Estimates, from a fitted model

Each compound, then its ML-estimated θ_D [K]
AlScSi: 557
Fe3.5Ni5.5Se8: 255
SrNi2Sb2: 233
Y0.9Er0.1: 225
AuNbHf: 255
Pd3Nb4Se16: 200
Ru1.2Fe1.8Si [Fm-3m]: 455
BaBSe3: 171